Estimated by a model fitted to DFT

formula, case, theory, binding energy for Bi_Si(+1) + C_Si(0) → Bi_Si–C_Si(+1) [eV]
4H-SiC, carbon atom occupying a silicon site beside bismuth at a silicon site, ML-HSE06, 0.27